Estimates, from a fitted model

For each compound: ML-estimated band gap [eV]; ML-estimated enthalpy of formation [eV/atom]; ML-estimated volume per atom [Å³]; ML-estimated thermal conductivity [W/(cm K)]
scandium cesium thallium selenide ScCs<sub>0.93</sub>Tl<sub>0.07</sub>Se<sub>2</sub>: 2.1 -1.79 29.4 0.0108
Ga2 Ge1 Na2 Se6: 2.6 -0.83 26.4 0.0100
cesium lithium antimonide CsLi<sub>2</sub>Sb: 1.4 -0.64 30.4 0.0179
sodium silver sulfide NaAgS<sub>4</sub>: 2.2 -0.40 22.1 0.0091
thallium zinc nitride Tl<sub>2</sub>Zn<sub>3</sub>N<sub>4</sub>: 1.0 0.26 14.07 0.053
PbAsS3: 1.9 -0.30 23.8 0.0078
sodium magnesium phosphide NaMgP: 1.9 -0.77 21.4 0.0454
GdH2BrO5: 4.9 -1.41 12.21 0.0143
Na<sub>2.4</sub>Li<sub>0.6</sub>MoClO<sub>4</sub>: 4.5 -2.15 16.09 0.0166
B4 Cl12 Fe3 Y1: 2.6 -1.27 21.9 0.0181
Zn0.11Mn2.89O4: 2.2 -2.04 10.79 0.0438
barium terbium gallium telluride Ba<sub>2</sub>TbGaTe<sub>5</sub>: 1.1 -1.47 34.8 0.0064
C1 O1 S1 Y1: 3.1 -2.03 16.90 0.0448
cesium antimonide Cs<sub>3</sub>Sb<sub>2</sub>: 0.65 -0.58 48.0 0.0055
Li<sub>0.8</sub>Zn<sub>0.5</sub>Ge<sub>1.2</sub>Ga<sub>0.5</sub>N<sub>3</sub>: 3.3 -0.50 11.18 0.110
As1 Fe1 S7 Tb3: 1.2 -1.60 20.6 0.0119
Cd1 Cs1 F1 O3 Si1: 4.9 -2.57 16.34 0.0139
Al2 Na2 S6 Si1: 4.0 -1.31 22.6 0.0154
zinc molybdenum tungsten oxide ZnMo<sub>0.31</sub>W<sub>0.69</sub>O<sub>4</sub>: 3.3 -2.06 11.68 0.0225
Cu<sub>0.99</sub>Sr<sub>0.01</sub>Ni<sub>2</sub>P<sub>2</sub>O<sub>8</sub>: 3.0 -1.95 10.70 0.0399
strontium lutetium manganese sulfide SrLu<sub>2</sub>MnS<sub>5</sub>: 1.9 -2.02 21.9 0.0137
MgCu2Sn4Ir6Se19: 0.76 -0.48 22.2 0.0150
Cs1 F15 Ge3 Zn1: 7.6 -2.76 14.89 0.0164
O2 Rb1 Sb1: 3.0 -1.65 21.0 0.0155